Machine-learning estimates (not first-principles results)

Within ML-r²SCAN, quasi-harmonic to first order, TaTi3V2C4 [Cm] is found to have a mean linear thermal expansion at 300 K by r2SCAN of 5.2 10⁻⁶/K.